Estimated by a model fitted to DFT

| crystal | space group | case | theory | remark | result |
|---|---|---|---|---|---|
| HfO2 | Pca21 | Mo on Hf's site next to Sc on Hf's site | estimated HSE06 | - | binding energy of the complex (> 0 is attractive) for neutral pair from neutral constituents 2.74 eV |
| 4H-SiC | P63mc | S on Si's site next to Sc on Si's site | surrogate HSE06 | shallow levels aren't counted | donor level (+/0) below E<sub>c</sub> 0.83 eV |